{"compound": "SrCu3Mn4O12", "space_group": "Im-3", "method": "ML-r2SCAN+U", "vibrational contribution to the free energy at 200 K [meV/atom]": 63.1}